Machine-learning estimates for real and hypothetical materials

[ML-r2SCAN+U] Cr3 Cu1 Mn3 Ni1 O14 [Imma]: bulk modulus K = 202 GPa
[ML-GGA-PBEsol] As1 Fe1 Rh1 Te1 [Cmce]: bulk modulus K = 89 GPa
[ML-r2SCAN meta-GGA] Ca1 Co1 O6 Se2 [P21/c]: bulk modulus K = 55 GPa
[ML-GGA-PBEsol] Ce3 Sc2 Te7 [Cm]: bulk modulus K = 48.7 GPa